Estimated by a model fitted to DFT

α-Pt₂Si(112)/bcc Na(110) junction; ML-r²SCAN+rVV10; work of separation 1.96 J/m²